Estimates from a network trained on simulations for known or invented materials:

ML-r²SCAN predicts that amorphous La20Se10S70 (remark: a learned potential made the glass) has a static dielectric constant of 14.4.

ML-r²SCAN predicts that amorphous Fe59Ti28Si13 oxide (remark: a learned potential made the glass) has a static dielectric constant of 15.9.